# Values estimated by a neural network for known or invented materials (not first-principles results)

ML-r2SCAN predicts that Ga4Fe7SiW8C4 [R-3m] has a mean interband ε2 from 800 to 2500 nm of 44.8. ML-r2SCAN gives AgRh2Cu [Imma] a mean interband ε2 from 800 to 2500 nm of 61.9. ML-r2SCAN predicts that AgGaVNb<sub>2</sub>La [#8] has a mean interband ε2 from 800 to 2500 nm of 43.9. ML-r2SCAN gives Ru<sub>2</sub>Be<sub>3</sub>Ge (ruthenium beryllium germanide) [#123] a mean interband ε2 from 800 to 2500 nm of 25.9. ML-r2SCAN gives Cu<sub>6</sub>ZnNi<sub>2</sub> intermetallic [#12] a mean interband ε2 from 800 to 2500 nm of 28.0. ML-r2SCAN predicts that Y<sub>6</sub>As<sub>3</sub>Bi<sub>2</sub>C [#12] has a mean interband ε2 from 800 to 2500 nm of 11.9. ML-r2SCAN gives Sr<sub>4</sub>Ta<sub>3</sub>WO<sub>12</sub> (strontium tantalum tungsten oxide) [#221] a mean interband ε2 from 800 to 2500 nm of 4.2. ML-r2SCAN gives CrNiC (chromium nickel carbide) [#189] a mean interband ε2 from 800 to 2500 nm of 39.4. ML-r2SCAN predicts that Mg<sub>8</sub>As<sub>3</sub>Sn<sub>4</sub> [#115] has a mean interband ε2 from 800 to 2500 nm of 13.4. ML-r2SCAN predicts that DyCo2Si2 [I4/mmm] has a mean interband ε2 from 800 to 2500 nm of 30.8. ML-r2SCAN gives SrIr<sub>12</sub>B<sub>6</sub> (strontium iridium boride) [#166] a mean interband ε2 from 800 to 2500 nm of 40.8. ML-r2SCAN gives RhCoPd4 [P4/mmm] a mean interband ε2 from 800 to 2500 nm of 54.5. ML-r2SCAN gives Y<sub>2</sub>Co<sub>2</sub>In intermetallic [#127] a mean interband ε2 from 800 to 2500 nm of 37.4. ML-r2SCAN predicts that Sc<sub>3</sub>Zn<sub>2</sub> intermetallic [#123] has a mean interband ε2 from 800 to 2500 nm of 24.1. ML-r2SCAN predicts that YAl<sub>5</sub>Zn<sub>5</sub>Co<sub>2</sub> intermetallic [#63] has a mean interband ε2 from 800 to 2500 nm of 41.4. ML-r2SCAN+rVV10 predicts that AuLa<sub>6</sub>P<sub>2</sub>Te<sub>3</sub> [#12] has a mean interband ε2 from 800 to 2500 nm of 18.8. ML-r2SCAN gives UCoC<sub>2</sub> (uranium cobalt carbide) [#129] a mean interband ε2 from 800 to 2500 nm of 38.1. ML-r2SCAN predicts that SnBiO<sub>4</sub> (tin bismuth oxide) [#109] has a mean interband ε2 from 800 to 2500 nm of 2.8. ML-r2SCAN predicts that Ni<sub>3</sub>V<sub>5</sub> intermetallic [#10] has a mean interband ε2 from 800 to 2500 nm of 59.4. ML-r2SCAN gives Ni<sub>2</sub>SnP (nickel tin phosphide) [#59] a mean interband ε2 from 800 to 2500 nm of 32.6. ML-r2SCAN gives Tb<sub>2</sub>Ir<sub>2</sub>In intermetallic [#127] a mean interband ε2 from 800 to 2500 nm of 47.0. ML-r2SCAN gives BaMgGa2Si [Imm2] a mean interband ε2 from 800 to 2500 nm of 25.5. ML-r2SCAN predicts that MgPd<sub>4</sub> intermetallic [#71] has a mean interband ε2 from 800 to 2500 nm of 43.8. ML-r2SCAN gives Mn<sub>2</sub>Au<sub>2</sub>O<sub>5</sub> (manganese gold oxide) [#164] a mean interband ε2 from 800 to 2500 nm of 10.3.